Rough figures, taken from calculations and perturbed at random

## ferroelectric orthorhombic HfO2, N atom occupying an O site paired with Sr in place of one Hf atom
approximate HSE06 results
transition level above valence band (+1/0): 2.14 eV